Estimated by a model fitted to DFT

Formula & Space group & System & Functional & Remark & Result \\
\hline
ZB InP & - & one Ga atom in place of a host P atom paired with the Zr_In substitutional defect at nearest-neighbour distance & surrogate HSE06 & shallow levels aren't counted & +1/0 level, VBM-referenced 0.52 eV \\
monoclinic HfO2 & P21/c & Cu substituting for Hf in the first coordination shell of one C atom in place of a host O atom & surrogate HSE06 & - & reaction energy gain for C_O(+1) + Cu_Hf(-2) → C_O–Cu_Hf(-1) 3.27 eV \\
theta-Al2O3 & C2/m & calcium in place of one aluminum atom next to gallium substituting for aluminum & ML-predicted HSE06 & shallow levels aren't counted & +1/0 ionization level above the VBM 0.42 eV \\
hexagonal La2O3 & P-3m1 & first-neighbour pair formed by interstitial Li and K at an interstitial site & surrogate HSE06 & - & binding energy for all-neutral constituents 0.5 eV \\
tetragonal ZrO2 & - & +4 state of Ti_int & estimated HSE06 & - & migration energy 2.5 eV \\
quartz (SiO2) & P3221 & Sc_Si substitutional defect adjacent to an interstitial O atom & estimated HSE06 & shallow levels aren't counted & ε(+2/+1) − E_V 0.44 eV \\
h-BN & P63/mmc & P in place of one B atom paired with W in place of one B atom & ML-estimated HSE06 & - & binding energy of the 0 complex 1.24 eV \\
Sc2O3 & Ia-3 & migration of interstitial Pt, bixbyite, charge +2 & estimated HSE06 & - & kinetic barrier to long-range diffusion 1.9 eV \\
diamond-cubic Ge & Fd-3m & substitutional Zn on the Ge site next to the Li_i defect & ML-predicted HSE06 & - & binding energy of the neutral pair 1.46 eV \\
SiC & F-43m & Mg on C moving with a neighbouring V_C carrying total charge +2, 3C & ML-r2SCAN & - & hopping barrier for long-range diffusion 5.16 eV \\
diamond cubic Si & Fd-3m & H_i-Ni_i complex & surrogate HSE06 & - & binding energy associated with H_i(+1) + Ni_i(0) → H_i–Ni_i(+1) 0.26 eV \\
zinc-blende AlAs & - & nearest-neighbor pair of Hf replacing an Al atom and a Br atom occupying an As site & ML-predicted HSE06 & shallow levels aren't counted & (0/-1) level measured from the valence band maximum 2.04 eV \\
B4 ZnO & - & nearest-neighbour pair of one Li atom in an interstitial position and an interstitial N atom & surrogate HSE06 & shallow levels aren't counted & location of ε(+1/0) above the valence band edge 1.04 eV \\
bixbyite Y2O3 & - & one F atom in an interstitial position in the first coordination shell of Be at an interstitial site & ML-HSE06 & - & energy released by the reaction Be_i(+2) + F_i(0) → Be_i–F_i(+2) 0.19 eV \\
β-Ga2O3 & - & nearest-neighbor pair of an extra, interstitial Fe atom and Zn substituting for Ga & estimated HSE06 & - & binding energy (positive if they attract) (Zn_Ga(-1) + Fe_i(+1) → Zn_Ga–Fe_i(0)) 0.66 eV \\
rutile GeO2 & - & Na_i-Na_i pair & surrogate HSE06 & - & equilibrium binding energy at the conduction band's bottom -0.1 eV \\